ML-r²SCAN gives Li6Mg2SnS6 [R-3] an electron effective mass m* of 0.72 m_e. ML-r²SCAN gives CsRbLa2Si2O8 [P21] an electron effective mass m* of 3.1 m_e. ML-r2SCAN+U gives Na3Ca2TiMo3O15 [P312] an electron effective mass m* of 13.8 m_e. ML-r2SCAN+rVV10 gives Ba3AsN [C2/m] an electron effective mass m* of 0.60 m_e. ML-r²SCAN gives Sr2InF7 [P21/c] an electron effective mass m* of 0.65 m_e. ML-r2SCAN+U predicts that AcFe2PaO8 [I-4m2] has an electron effective mass m* of 2.8 m_e. ML-r2SCAN+rVV10 gives Ca4BiTe2Br [I4/mmm] an electron effective mass m* of 0.39 m_e. ML-r2SCAN+U gives Fr2KV3F12 [R-3] an electron effective mass m* of 36 m_e.